Predictions of a model fitted to DFT for materials that may not exist

Compound & Space group & Method & Eg (r2SCAN+SOC) [eV] \\
\hline
Cs18Br19 & P2/m, No. 10 & ML-r2SCAN + spin-orbit coupling & 1.6 \\
MgNaHS & R-3m, No. 166 & ML-r2SCAN + spin-orbit coupling & 4.0 \\
ZnCa2BaSe4 & Cmcm, No. 63 & ML-r2SCAN + spin-orbit coupling & 2.1 \\
NaPS3 & P2_1/c, No. 14 & ML-r2SCAN + spin-orbit coupling & 2.7 \\
ScAgBaSe2S & Cmcm, No. 63 & ML-r2SCAN + spin-orbit coupling & 1.2 \\
AlZnAsTe & R3m, No. 160 & ML-r2SCAN + spin-orbit coupling & 1.7 \\
Rb2BrO2F4 & Cmc21 & ML-r2SCAN + spin-orbit coupling & 1.8 \\
HfCaKF7 & R3m, No. 160 & ML-r2SCAN + spin-orbit coupling & 7.7 \\
Gd2Se3O9 & P6_3/m, No. 176 & ML-r2SCAN + spin-orbit coupling & 4.5 \\
TiSrTeO5 & P-1, No. 2 & ML-r2SCAN + spin-orbit coupling & 3.2 \\
BaNiV2O8 & P-3, No. 147 & ML-r2SCAN + spin-orbit coupling & 1.7 \\
C24H22Br4O6 & Immm, No. 71 & ML-r2SCAN + spin-orbit coupling & 2.2 \\
SrHgO2 & Pna2_1, No. 33 & ML-r2SCAN + spin-orbit coupling & 2.5 \\
Cd4Te3S & P-43m & ML-r2SCAN + spin-orbit coupling & 0.8 \\
MgTl3Rb3Br8 & R-3m, No. 166 & ML-r2SCAN + spin-orbit coupling & 3.5 \\
IrInSe3 & C2/m, No. 12 & ML-r2SCAN + spin-orbit coupling & 0.4 \\